Estimated by a model fitted to DFT

NiSi2 [Fm-3m], H migration by the interstitial mechanism, fluorite-type | surrogate r²SCAN | migration barrier: 0.41 eV
SiC [P63mc], H migration by the vacancy mechanism, 4H, on C's site, paired with a vacancy of C, charge +1 | surrogate HSE06 | migration barrier: 3 eV
MoS₂ [#194], interstitial yttrium (Yᵢ) diffusion, bulk 2H, 3+ charge state | ML-predicted r²SCAN | migration barrier: 1.49 eV
Si [Fd-3m], Pd migration by the interstitial mechanism, diamond-cubic, charge +1 | ML-predicted r²SCAN | migration barrier: 0.25 eV
Ge [Fd-3m], Se migration by the vacancy mechanism, diamond-cubic, on Ge's site, paired with a vacancy of Ge, charge 0 | surrogate r²SCAN | migration barrier: 1.46 eV
LiTaO₃ [#161], interstitial hydrogen (Hᵢ) diffusion, rhombohedral, 1- charge state | estimated r²SCAN | migration barrier: 0.74 eV
ZnSe [#216], vacancy-assisted diffusion of substitutional indium on zinc sites, zinc-blende, 1- charge state | surrogate r²SCAN | migration barrier: 1.55 eV
ZrSiO₄ [#141], interstitial tellurium (Teᵢ) diffusion, zircon-type, 2- charge state | estimated r²SCAN | migration barrier: 0.59 eV
BN [#194], interstitial cobalt (Coᵢ) diffusion, hexagonal, 1+ charge state | estimated HSE06 | migration barrier: 0.23 eV